Surrogate-model predictions

| compound | method | remark | work of separation [J/m²] |
|---|---|---|---|
| P4/mmm PdHg(111) on Fm-3m NbN(100) | estimated r2SCAN+rVV10 | - | 1.8 |
| film of cubic YZn (110) on rhombohedral CaMgC2O6 (21-34) | estimated r2SCAN+rVV10 | this method failed a lab check: work of separation | 1.1 |
| Ta2C (01−11) (anti-CdI2 structure) with a Pb (111) overlayer | estimated r2SCAN+rVV10 | this method has passed no lab check, and failed one on pairs that react | 1.8 |
| film of hexagonal NbAu2 (10-11) on B2 TbZn (110) | estimated r2SCAN+rVV10 | - | 3 |
| Nb2C (01−11) (anti-CdI2 structure) with a CuPd (110) overlayer | estimated r2SCAN+rVV10 | this method has passed no lab check, and failed one on pairs that react | 3.6 |
| film of monoclinic TaSb2 (20-1) on tetragonal KAlF4 (001) | estimated r2SCAN+rVV10 | this method failed a lab check: work of separation | 0.2 |
| film of tetragonal NbRu (111) on tetragonal Hf5Te4 (110) | estimated r2SCAN+rVV10 | - | 2.6 |
| film of tetragonal PdS (001) on TiO2 (100) [P4_2/mnm] | estimated r2SCAN+rVV10 | - | 0.5 |
| film of cubic Ca (111) on trigonal La2O3 (0001) | estimated r2SCAN+rVV10 | this method failed a lab check: work of separation | 1.4 |
| film of rhombohedral Ni3Se2 (10-11) on hexagonal NbSi2 (0001) | estimated r2SCAN+rVV10 | - | 2.5 |
| film of cubic BaMoO3 (110) on cubic SrF2 (110) | estimated r2SCAN+rVV10 | this method failed a lab check: work of separation | 0.9 |
| film of Pu2C3-type Y2C3 (100) on cubic NaBr (100) | estimated r2SCAN+rVV10 | this method failed a lab check: work of separation | 0.5 |